Approximate values: calculated results with some random noise added.

This section concerns a Ni contact to CdZnTe₂(110) (remark: this method failed a lab check: a barrier's change between two contacts on one III–V crystal; this method failed a lab check: a barrier's change between two nitrides or other such compounds on Si or Ge), whose hole barrier in approximate r2SCAN with HSE06 band edges is about 0.5 eV.
If you need the segregation energy (from the interior of Ge) for substitutional Pb on the Ge site at the GaAs/Ge(110) interface (at a coverage of 1.46 × 10¹⁴ atoms cm⁻²), approximate HSE06 hybrid DFT gives -0.1 eV.
With the approximate HSE06 hybrid DFT functional, the conduction band offset (Si0.75Ge0.25 less Si) for the interface of Si0.75Ge0.25 on Si(110) (remark: the alloy is an ordered stand-in) works out to about -0.15 eV.
Question: For the Sb-doped a-Ti₀.₅₀Si₀.₅₀/Si contact (sample 10, dopant on Si site 1 in the film, coordination 1 Ti + 3 Si), what is the shift of the electron barrier in approximate r2SCAN (Ansatz, on VASP's structure, k points: 4)? Answer: about 0.00 eV.
Q: What is the approximate r2SCAN meta-GGA shift of the band offsets (Al0.25Ga0.75As less GaAs) for interfacial As-site N in the Al₀.₂₅Ga₀.₇₅As/GaAs(001) heterostructure (at a coverage of 0.78 × 10¹⁴ atoms cm⁻²)? A: 0.02 eV.
